Crystal, Symmetry, Case, Functional, Remark, Result
BaLa2In2O7, P42/mnm, "Cu on In's site, in the growth that favours it most", ML-r²SCAN with HSE06 band edges, further charges may be stable, formation energy with Fermi level in mid gap 0.5 eV
monoclinic NbRhCa₂O₆, "Pc, No. 7", "substitutional Nd on the Ca site, at the allowed chemical potentials that minimize its formation energy", ML-r²SCAN with HSE06 band edges, further charges may be stable, formation energy with Fermi level in mid gap 0.1 eV
monoclinic Ag₄In₄Cr₅FrS₁₀O₆, "C2, No. 5", "Ag vacancy, at the allowed chemical potentials that minimize its formation energy", ML-r²SCAN+rVV10 with HSE06 band edges, further charges may be stable, formation energy with Fermi level in mid gap 0.2 eV
tetragonal ordered ReIn₀.₅Ga₀.₅Te₂, "I4̄, No. 82", "substitutional Eu on the In site, at the allowed chemical potentials that minimize its formation energy", ML-r²SCAN+rVV10 with HSE06 band edges, further charges may be stable, formation energy with Fermi level in mid gap 1.4 eV
orthorhombic SnSr₂, "Pnma, No. 62", "interstitial Sn, at the allowed chemical potentials that minimize its formation energy", ML-r²SCAN with HSE06 band edges, further charges may be stable, formation energy with Fermi level in mid gap 1.9 eV
IrSbSe, P213, "As on Se's site, in the growth that favours it most", ML-r²SCAN with HSE06 band edges, further charges may be stable, formation energy with Fermi level in mid gap 0.4 eV
RuAlO4, Cmcm, "Ru vacancy, in the growth that favours it most", ML-r²SCAN with HSE06 band edges, further charges may be stable, formation energy with Fermi level in mid gap 6.0 eV
monoclinic Nb₃CuO₈, "P2₁/c, No. 14", "substitutional W on the Cu site, at the allowed chemical potentials that minimize its formation energy", ML-r²SCAN with HSE06 band edges, further charges may be stable, formation energy with Fermi level in mid gap 3.6 eV
cubic SrTe (strontium telluride), "Fm3̄m, No. 225", "substitutional I on the Te site, at the allowed chemical potentials that minimize its formation energy", ML-r²SCAN+rVV10 with HSE06 band edges, further charges may be stable, formation energy with Fermi level in mid gap -1.0 eV
monoclinic Ca₃Al₂O₆ (tricalcium aluminate), "P2₁, No. 4", "Al vacancy, at the allowed chemical potentials that minimize its formation energy", ML-r²SCAN with HSE06 band edges, further charges may be stable, formation energy with Fermi level in mid gap 2.7 eV
rhombohedral MgSnB₂O₆, "R3̄, No. 148", "F at an interstitial site, at the allowed chemical potentials that minimize its formation energy", ML-r²SCAN with HSE06 band edges, further charges may be stable, formation energy with Fermi level in mid gap 3.6 eV
tetragonal TaLi₃Cs₄As₄, "I4̄2m, No. 121", "substitutional Y on the Ta site, at the allowed chemical potentials that minimize its formation energy", ML-r²SCAN with HSE06 band edges, further charges may be stable, formation energy with Fermi level in mid gap 0.9 eV
MgGeO3, C2/c, "Mn on Ge's site, in the growth that favours it most", ML-r²SCAN with HSE06 band edges, further charges may be stable, formation energy with Fermi level in mid gap 1.1 eV
orthorhombic Be₂CdSe₃, "Fdd2, No. 43", H at an interstitial site, "an ML model of the study of a defect (r²SCAN, against HSE06's band edges)", further charges may be stable, "defect's formation energy in mid-gap, under the growth that favours it 2.0 eV"
tetragonal HfO₂ (hafnia), "P4₂/nmc, No. 137", "interstitial Hf, at the allowed chemical potentials that minimize its formation energy", ML-r²SCAN with HSE06 band edges, further charges may be stable, formation energy with Fermi level in mid gap 0.1 eV
MgHg2Cd2Se5, I-4m2, interstitial H, "an ML model of the study of a defect (r²SCAN+rVV10, against HSE06's band edges)", further charges may be stable, "defect's formation energy in mid-gap, under the growth that favours it 1.0 eV"